Surrogate-model predictions for materials that may not exist (not calculations).

monoclinic MgPd2Bi2 [#5], (001)-oriented surface | ML-RPBE | DFT (RPBE) adsorption energy for H* 0.3 eV
hexagonal Ti6MnP2 [#189], (20-21)-oriented surface | ML-RPBE | DFT (RPBE) adsorption energy for S* -3.5 eV
Sm3Ti8In5Sb7 [C2221], (131) surface | ML-DFT-r2SCAN | r²SCAN ΔE_ads(N) -2.3 eV
Sr5Al6O14 [P21/c], (101) surface | an ML model of the study of adsorption in HSE06 (starting from r2SCAN's structures) | DFT-HSE06 adsorption energy of atomic fluorine -0.2 eV
cubic AuCdSb [#216], (100)-oriented surface | ML-DFT-r2SCAN | DFT-r2SCAN NH3 adsorption energy -0.6 eV
CoGa [Pm-3m], (100) surface | ML-RPBE | CO adsorption energy (RPBE) -1.7 eV
Hf2InC [P63/mmc], (20-21) surface | ML-DFT-r2SCAN | r²SCAN ΔE_ads(F) -2.8 eV
tetragonal LaVCr2O7 [#137], (111)-oriented surface | an ML model of the study of adsorption in HSE06+D4 (starting from r2SCAN's structures) | OH adsorption energy (HSE06+D4) -0.4 eV
orthorhombic Ca3Pd3Sn [#63], (151)-oriented surface | ML-DFT-r2SCAN | DFT-r2SCAN OOH adsorption energy 1.4 eV
orthorhombic Pd9Zn2Hg2InSb2 [#65], (010)-oriented surface | an ML model of the study of adsorption in HSE06+D4 (starting from r2SCAN's structures) | S adsorption energy (HSE06+D4) 0.3 eV
hexagonal Y4RbGaSe2 [#187], (10-10)-oriented surface | ML-RPBE | DFT (RPBE) adsorption energy for N* -1.8 eV
monoclinic GaZr3N5 [#8], (010)-oriented surface | ML-RPBE | DFT (RPBE) adsorption energy for C* 2.9 eV
monoclinic CrCu2Au15Al2 [#12], (32-1)-oriented surface | ML-RPBE | DFT (RPBE) adsorption energy for H* 0.1 eV
LuFe2Mn [R-3m], (21-31) surface | ML-DFT-r2SCAN | DFT-r2SCAN NH3 adsorption energy -1.0 eV
orthorhombic TiVB2 [#38], (001)-oriented surface | ML-RPBE | DFT (RPBE) adsorption energy for H* -0.9 eV
orthorhombic Rh6SnSr5 [#65], (010)-oriented surface | an ML model of the study of adsorption in HSE06+D4 (starting from r2SCAN's structures) | H adsorption energy (HSE06+D4) -1.2 eV